Machine-learning estimates for materials that may not exist:

formula; functional; remark; result
amorphous Al0.53Si0.43Sr0.04OxNy (N/(N+O) = 0.08); ML-r2SCAN; a learned potential made the glass; predicted gap with tail states 3.82 eV
amorphous Si55Te30Se15; ML-r2SCAN+D3; a learned potential made the glass; predicted gap without tail states 1.48 eV
amorphous As57Sc43 oxide; ML-r2SCAN; a learned potential made the glass; predicted gap with tail states 3.66 eV
amorphous Sb22Se50Si28; ML-HSE06; a learned potential made the glass; predicted gap without tail states 2.04 eV
amorphous Si0.75Y0.2Al0.05OxNy (N/(N+O) = 0.23); ML-HSE06; a learned potential made the glass; predicted gap with tail states 4.74 eV
amorphous Ge23S45Se32; ML-r2SCAN+D3; a learned potential made the glass; predicted gap without tail states 2.12 eV
amorphous Si0.82Sc0.18OxNy (N/(N+O) = 0.23); ML-r2SCAN; a learned potential made the glass; predicted gap with tail states 3.36 eV
amorphous Te0.51Sc0.49O1.755; ML-HSE06; a learned potential made the glass; predicted gap with tail states 3.86 eV
amorphous La0.67Si0.33OxNy (N/(N+O) = 0.15); ML-HSE06; a learned potential made the glass; predicted gap with tail states 4.33 eV
amorphous Ga14S25Sb36Si25; ML-r2SCAN+D3; a learned potential made the glass; predicted gap without tail states 1.33 eV
amorphous S85Sb10Si5; ML-r2SCAN+D3; a learned potential made the glass; predicted gap without tail states 1.99 eV
amorphous Ge8Sb4Te88; ML-HSE06; a learned potential made the glass; predicted gap without tail states 1.15 eV